{"compound": "CrLaO3", "space_group": "Pnma, no. 62", "method": "ML-r2SCAN+U", "zero point energy [meV/atom]": 63.0}
{"compound": "Cu6Ge2Sr", "space_group": "P4/mmm, no. 123", "method": "ML-r2SCAN meta-GGA", "density [g/cm³]": 7.27}
{"compound": "KO4Te", "space_group": "I41/a, no. 88", "method": "ML-PBEsol+U", "strongest infrared line's intensity [km/mol]": 796}
{"compound": "HfGeO4(001) [I41/a] grown on CaZnF4(112) [I41/a]", "method": "ML-r2SCAN+rVV10", "interface dipole [eV]": 0.14}